Estimates for ideal, clean interfaces

surrogate r2SCAN+rVV10 predicts that I-4 Zr3Te(100) covered by Pm-3m ZrIr3(100) has an interfacial work of separation of 4.8 J m-2.
surrogate r2SCAN+rVV10 predicts that I41/amd Mg2NF(001) covered by P21/m HfTe3(001) (remark: this method failed a lab check: work of separation) has an interfacial work of separation of 0.52 J m-2.
surrogate r2SCAN+rVV10 predicts that R-3m BaGeF6(11-20) covered by Fm-3m Pt(111) (remark: this method failed a lab check: work of separation) has an interfacial work of separation of 0.41 J m-2.
surrogate r2SCAN+rVV10 gives P21/m In6S7(101) on P4/nmm NdOCl(001) an interfacial work of separation of 0.33 J m-2.
surrogate r2SCAN+rVV10 gives P-6m2 ZrTe(10-10) on P63/mmc Ti2InN(0001) an interfacial work of separation of 2.53 J m-2.
surrogate r2SCAN+rVV10 gives P-3m1 Sc2C(10-10) covered by Fm-3m ZrN(100) an interfacial work of separation of 2.79 J m-2.
surrogate r2SCAN+rVV10 gives I4/mcm CoSn2(101) on R-3m LiPb(11-20) an interfacial work of separation of 1.05 J m-2.
surrogate r2SCAN+rVV10 gives R-3m RbErS2(10-14) covered by I41/amd Sn(110) (remark: this method failed a lab check: work of separation) an interfacial work of separation of 0.5 J m-2.
surrogate r2SCAN+rVV10 predicts that Pm-3m PdCu3(111) covered by Fm-3m Ir2P(111) has an interfacial work of separation of 3.15 J m-2.
surrogate r2SCAN+rVV10 gives I-42d ZnGeAs2(101) covered by P42/mnm TiO2(110) an interfacial work of separation of 0.5 J m-2.
surrogate r2SCAN+rVV10 predicts that R-3m CdCl2(0001) covered by P63/mmc BaAgP(0001) has an interfacial work of separation of 0.41 J m-2.
surrogate r2SCAN+rVV10 gives Pm-3m NdCd(100) covered by Pnma Ni3B(011) an interfacial work of separation of 3.95 J m-2.
surrogate r2SCAN+rVV10 predicts that P21/c Co2Al9(001) covered by Im-3m Mo(100) has an interfacial work of separation of 4.76 J m-2.
surrogate r2SCAN+rVV10 predicts that P42/mnm RuO2(101) covered by Fm-3m ZrB12(111) has an interfacial work of separation of 3.84 J m-2.
surrogate r2SCAN+rVV10 gives Pbcn W2C(010) on R-3c Ga2O3(10-11) (remark: this method failed a lab check: work of separation) an interfacial work of separation of 3.19 J m-2.
surrogate r2SCAN+rVV10 gives P6322 CaTa4O11(10-12) on Pc Ag2ZnSiS4(010) an interfacial work of separation of 0.89 J m-2.